Within an ML model of a learned potential, a-Ge30Si10Te40Se20 (at.%) is found to have a density (d) of 4.68 g/cm3. a-Sb15Te53Se32 was studied in an ML model of a learned potential, where its density (d) equals 5.53 g/cm3. Within an ML model of a learned potential, a-Si0.52Sr0.31Sc0.09Ti0.08O1.322N0.215 is found to have a density (d) of 3.36 g/cm3. Within an ML model of a learned potential, amorphous Si76Al12Mg7Ta5 oxide is found to have a density (d) of 2.54 g/cm3. Within an ML model of a learned potential, amorphous Se63Y37 oxynitride with 29% N is found to have a density (d) of 4.50 g/cm3. Within an ML model of a learned potential, a-Si28As22Te50 is found to have a density (d) of 4.44 g/cm3. amorphous Ge10Si14Se76 was studied in an ML model of a learned potential, where its density (d) equals 3.56 g/cm3. amorphous As49Al42Mg9 oxynitride with 6% N was studied in an ML model of a learned potential, where its density (d) equals 3.43 g/cm3. Within an ML model of a learned potential, a-Si0.77Sr0.14Y0.09O1.682N0.089 is found to have a density (d) of 2.87 g/cm3. Within an ML model of a learned potential, a-Si16Sb17Te10Se57 is found to have a density (d) of 4.23 g/cm3. a-Pt46Te54 was studied in an ML model of a learned potential, where its density (d) equals 5.17 g/cm3. Within an ML model of a learned potential, amorphous As21Si14Se34S31 is found to have a density (d) of 3.06 g/cm3. Within an ML model of a learned potential, a-Ge45Si8Te25Se22 is found to have a density (d) of 4.76 g/cm3. Within an ML model of a learned potential, amorphous Si69Al19Ti12 oxide is found to have a density (d) of 2.33 g/cm3. a-Ga28Sb24Se48 was studied in an ML model of a learned potential, where its density (d) equals 5.09 g/cm3. a-Si0.66Sc0.34O1.052N0.518 was studied in an ML model of a learned potential, where its density (d) equals 2.99 g/cm3.